These calculated values have been blurred a little, so none is exact.

Note on O on C's site next to S on C's site in 4H-SiC (P63mc): E_bind (neutral pair from neutral constituents, positive means attraction) with approximate HSE is about 1.2 eV.
Q: What is the approximate HSE E_bind (neutral pair from neutral constituents, positive means attraction) for the Sn(Hf)-Al(Hf) complex in monoclinic hafnium(IV) oxide (P2_1/c, #14)? A: -0.26 eV.
What does approximate HSE give for the E_bind (neutral pair from neutral constituents, positive means attraction) of F on O's site next to Sr on La's site in rhombohedral LaAlO3 (R-3c)? about 5.71 eV.
For the Ti(In)-Hf(In) complex in bixbyite diindium trioxide (Ia-3, #206), approximate HSE gives the E_bind (neutral pair from neutral constituents, positive means attraction) as -0.17 eV.
With approximate HSE, the E_bind (neutral pair from neutral constituents, positive means attraction) for the Li(i)-S(O) complex in monoclinic hafnium(IV) oxide (remark: some electrons of S_O–Li_i(0) may be the host's own; a level of S_O–Li_i may be missing) is 0.84 eV.
The approximate HSE functional places the E_bind (neutral pair from neutral constituents, positive means attraction) for the H(i)-v(Al) complex in AlAs (aluminium arsenide) (remark: v_Al–H_i can rearrange into a lower defect; v_Al can rearrange into a lower defect) at 2.22 eV.
The entry for the H(i)-Ga(As) complex in GaAs (gallium monoarsenide) records the approximate HSE E_bind (neutral pair from neutral constituents, positive means attraction) as 2.87 eV.
The E_bind (neutral pair from neutral constituents, positive means attraction) obtained with approximate HSE for the O(i)-H(i) complex in C-type yttrium sesquioxide is 3.1 eV.
Result for the Lu(Hf)-Ca(Hf) complex in monoclinic hafnium(IV) oxide (remark: the host may rearrange around Ca_Hf–Lu_Hf(0); the host may rearrange around Ca_Hf(0)), approximate HSE level, E_bind (neutral pair from neutral constituents, positive means attraction): 0.83 eV.
